Rough figures, taken from calculations and perturbed at random

According to approximate r2SCAN, Ti-site Cu with an adjacent Ti vacancy in TiC (rock-salt) (remark: The search reached its limit of time before it had tried every likely hop, so a lower path is likelier than usual; The C atoms round a vacancy of Ti can bond to each other in many ways, of which a search meets only some) has an energy barrier for diffusion (excluding formation) (in all three dimensions) of 5.15 eV.
At the approximate r2SCAN level, sodium migration by the interstitial mechanism in Al2O3 (space group C2/m) (θ-phase, charge +1) shows a migration barrier (along [0 1 0]) of 0.76 eV.
According to approximate r2SCAN, Hf_Y + V_Y complex in charge state -2 in YOF (rhombohedral) has a rate-limiting migration barrier (within the (0 0 1) plane) of 3.01 eV.
According to approximate r2SCAN, Ta_int, q = +5 in HfO2 (monoclinic) has a migration barrier (along [1 0 1]) of 2.46 eV.
At the approximate r2SCAN level, Ga_i(+1) in Y3Al5O12 (space group Ia-3d) (garnet) shows a migration barrier (in all three dimensions) of 0.08 eV.
According to approximate r2SCAN, mobile interstitial Ti carrying total charge +2 in LaAlO3 (rhombohedral) (remark: At the highest saddle the closed shell isn't the lowest electronic state; If the spin changes on the way, to 2 unpaired electrons, the barrier in r2SCAN could be as low as 0.64 eV; If the spin changes on the way, to 2 unpaired electrons, the barrier in HSE06 could be as low as 0.59 eV) has a diffusion barrier (along [1 2 -1]) of 1.06 eV.
According to approximate r2SCAN, the +2 state of W_i in bixbyite Y2O3 (unpaired electrons: 2) has a kinetic barrier to long-range diffusion (in all three dimensions) of 2.65 eV.
According to approximate HSE06, the -2 state of S_i in AlN (wurtzite) (remark: r2SCAN's barrier changed by +0.35 eV from the smaller supercell to the larger, so it may not be converged in the cell's size) has a kinetic barrier to long-range diffusion (within the (0 0 1) plane) of 0.87 eV.
At the approximate r2SCAN level, interstitial In, q = +1 in Ge (space group Fd-3m) (diamond-cubic) shows a migration enthalpy (in all three dimensions) of 0.98 eV.
According to approximate DFT-HSE06, vanadium migration by the interstitial mechanism in GeO2 (space group P42/mnm) (rutile, charge +3, unpaired electrons: 2) has a migration barrier (along [0 0 1]) of 0.75 eV.
According to approximate r2SCAN, vacancy-mediated Mg_Co (V_Co partner) in hcp Co has a migration energy (in all three dimensions) of 0.83 eV.
At the approximate r2SCAN level, interstitial N diffusion in InP (space group F-43m) (zinc-blende, charge 0, unpaired electrons: 1) (remark: In r2SCAN, at the highest saddle, a mostly filled level lies 0.20 eV above the host's conduction edge, so with that method's gap the defect may not hold this charge there) shows a long-range migration barrier (in all three dimensions) of 0.97 eV.